Machine-learning estimates, not calculations

Formula & Method & Ideal work of separation (W$_{sep}$) [J/m²] \\
\hline
tetragonal TaAs(103)/cubic Au(100) junction & surrogate r²SCAN+rVV10 & 1.92 \\
cubic PtAs$_{2}$(100)/tetragonal GeO$_{2}$(110) junction & surrogate r²SCAN+rVV10 & 1.1 \\
W(110) [Im$\bar{3}$m]/orthorhombic CoB(001) junction & surrogate r²SCAN+rVV10 & 5.66 \\
Pm-3m YZn(110) on Pm-3n Nb3Au(100) & surrogate r²SCAN+rVV10 & 3.32 \\